Q: What does ML-DFT-r2SCAN give for AgTa3O8 [Ibam]?
A: The hole mass is 3.6 m_e.

Task: estimate the ML-r2SCAN+rVV10 result for ZrC (100) with an As2Te3 (001) overlayer (remark: this method failed a lab check).
Answer: work of separation 0.94 J/m²

Q: What does ML-DFT-HSE06 give for SrGa6Cu4Ge2Rh6 [I4/mmm]?
A: The predicted band gap is 0.00 eV.

Task: estimate the ML model of the study of adsorption in HSE06 (starting from r2SCAN+rVV10's structures) result for the (101) surface of ZrMo2V4 [I4/mmm].
Answer: adsorption energy of O by HSE06 -2.79 eV